ML-r2SCAN predicts that trigonal Ga2Ti2SnGeSiO13 in P3, trigonal (temperature: 300) has a mean κ_lat at 300 K with no phonon–isotope scattering (r2SCAN phonon BTE) of 9.0 W/(m·K).

ML-r2SCAN gives triclinic Ca4TiBi4 in P-1, triclinic (300 K) a lattice contribution to thermal conductivity in the isotopically pure limit of 1.11 W/(m·K).

ML-r2SCAN predicts that monoclinic SrAlH5 in P2_1, monoclinic (300 K) has a lattice contribution to thermal conductivity in the isotopically pure limit of 3.7 W/(m·K).

ML-r2SCAN predicts that LaAl13B3C3N13 in P21/c (at 300 K) has a lattice contribution to thermal conductivity in the isotopically pure limit of 16.0 W/(m·K).

ML-r²SCAN+rVV10 gives orthorhombic Rb6La5CdBi2AsSe13 in Pmmn, orthorhombic (300 K) a lattice contribution to thermal conductivity in the isotopically pure limit of 1.08 W/(m·K).

ML-r²SCAN+U predicts that triclinic LaCu3Ga4O12 in P-1, triclinic (300 K) has a lattice contribution to thermal conductivity in the isotopically pure limit of 9.7 W/(m·K).

ML-r2SCAN gives rhombohedral KNa12V2H17 in R3, rhombohedral (300 K) a lattice contribution to thermal conductivity in the isotopically pure limit of 2.45 W/(m·K).

ML-r²SCAN+rVV10 predicts that tetragonal Tl2PtCl4 in I-4, tetragonal (300 K) has a lattice contribution to thermal conductivity in the isotopically pure limit of 0.38 W/(m·K).